Estimates, from a fitted model

# ML-estimated elastic modulus [gigapascals]
Er0.6403Ho0.0267Yb0.667Lu0.667Si2O7 is 193
YbGe2 is 95
Si0.2Ge0.8O2 is 86
PdNiGd is 118
CuTl2H12Te2O14 is 40.4
Ti0.54Ta0.209Zr0.011V0.24C is 479
NbAl is 213
Hg2BeMgTe4 (space group I-42m) is 45.0